A fitted model's guesses for possibly hypothetical materials (not first-principles results).

carbon in ruthenium at 650 K | ML-r2SCAN | free energy change per solute atom on segregation from the bulk to grain boundaries -1.1 eV